Substitutional lithium on the calcium site (Li_Ca) in Ca2Si (Pnma) was studied in ML-HSE06 (remark: further charges may be stable), where its trap level Et − Ev (0/-) equals 0.00 eV.

melt-quenched amorphous 61.3HfO2·22.7Y2O3·16TiO2 was studied in ML-r²SCAN+rVV10 (remark: a learned potential made the glass), where its volumetric mass density equals 7.28 g/cm3.

Within ML-r²SCAN+rVV10, monolayer MoTe2 on a TaC(100) electrode is found to have an unrelaxed work of adhesion of 0.81 J/m^2.

melt-quenched amorphous Si0.71La0.29O1.396N0.306 was studied in an ML model of a learned potential, where its volumetric mass density equals 3.77 g/cm3.

Pt2Ca (Fd-3m) was studied in ML-r²SCAN, where its αV/3 at 300 K equals 11.3 10⁻⁶/K.

Within ML-r²SCAN+U, CaVAg3F14 (P21/c) (remark: without LO-TO splitting) is found to have an ω_max(Γ) of 657 1/cm.

C14H4O6 (P21/c) was studied in ML-HSE06 with spin-orbit coupling where it matters, over all directions, where its electron band mass equals 3.3 m_0.

Within ML-r²SCAN+rVV10, Mg3Y6O2Sb2S6Cl2 (P-1) is found to have an estimated Eg of 1.20 eV.